Surrogate-model predictions

compound	symmetry	case	method	result
β-trisilicon tetranitride	P6₃/m, No. 176	(Ge_Si–K_Si) defect complex	ML-HSE06	pairing energy (positive = bound) for (Ge_Si-K_Si)⁺¹ from Ge_Si⁰ + K_Si⁺¹ 0.25 eV
bixbyite In2O3	Ia-3	Ga on In's site next to Ni on In's site	ML-HSE06	pairing energy (positive = bound) for n-type limit, E_F = E_c 0 eV
diamond cubic Si	Fd-3m	B on Si's site next to Ga on Si's site	surrogate HSE06	pairing energy (positive = bound) for neutral defects 0.2 eV
hexagonal boron nitride	-	(Ga_B–Si_N) defect complex	ML-HSE06	pairing energy (positive = bound) for (Ga_B-Si_N)⁺¹ from Ga_B⁰ + Si_N⁺¹ 0.78 eV
zinc-blende SiGe	F-43m	interstitial Cu next to interstitial O, an ordered alloy	surrogate HSE06	pairing energy (positive = bound) for n-type limit, E_F = E_c 0.34 eV
HfSiO₄ (hafnium(IV) silicate)	I4₁/amd, No. 141	(As_Si–Ba_Hf) defect complex	estimated HSE06	pairing energy (positive = bound) for (As_Si-Ba_Hf)⁻¹ from As_Si⁺¹ + Ba_Hf⁻² 0.92 eV
monoclinic zirconium(IV) oxide	-	(Sc_Zr–W_Zr) defect complex	estimated HSE06	pairing energy (positive = bound) for neutral defects 3.23 eV
CuAu-I ordered InGaAs2	P-4m2	Ta on In's site next to a vacancy of Ga, an ordered alloy	estimated HSE06	pairing energy (positive = bound) for (Ta_In-Vac_Ga)⁰ from Ta_In⁺² + Vac_Ga⁻² 1.23 eV
wurtzite gallium mononitride	-	(F_N–Feᵢ) defect complex	ML-predicted HSE06	pairing energy (positive = bound) for (F_N-Feᵢ)⁺¹ from F_N⁰ + Feᵢ⁺¹ 0.77 eV
zinc-blende InP	F-43m	N on P's site next to a vacancy of P	ML-predicted HSE06	pairing energy (positive = bound) for neutral defects 0.19 eV
2H-moly disulfide	-	(Ge_Mo–W_Mo) defect complex	estimated HSE06	pairing energy (positive = bound) for (Ge_Mo-W_Mo)⁻¹ from Ge_Mo⁻¹ + W_Mo⁰ -0.13 eV
alpha-aluminum(III) oxide	-	(Mg_Al–Coᵢ) defect complex	ML-predicted HSE06	pairing energy (positive = bound) for (Mg_Al-Coᵢ)⁺¹ from Mg_Al⁻¹ + Coᵢ⁺² 1.13 eV
α-tin(II) oxide	-	(Ge_Sn–Mg_Sn) defect complex	ML-HSE06	pairing energy (positive = bound) for (Ge_Sn-Mg_Sn)⁻² from Ge_Sn⁰ + Mg_Sn⁻² -0.01 eV
rutile tin(IV) oxide	-	(Be_Sn–Cuᵢ) defect complex	estimated HSE06	pairing energy (positive = bound) for n-type limit, E_F = E_c 2.05 eV
quartz (silicon(IV) oxide)	P3₂21, No. 154	(Cu_Si–Kᵢ) defect complex	surrogate HSE06	pairing energy (positive = bound) for (Cu_Si-Kᵢ)⁻² from Cu_Si⁻³ + Kᵢ⁺¹ 3.38 eV
monoclinic hafnium(IV) oxide	-	(K_Hf–Nb_Hf) defect complex	ML-HSE06	pairing energy (positive = bound) for (K_Hf-Nb_Hf)⁻⁴ from K_Hf⁻³ + Nb_Hf⁻¹ -0.52 eV